Machine-learning estimates, not calculations

Q: What does ML-predicted HSE06 give for the H_i-Na_i pair in θ-Al2O3?
A: The binding energy (positive if they attract) (H_i(-1) + Na_i(+1) → H_i–Na_i(0)) is 0.93 eV.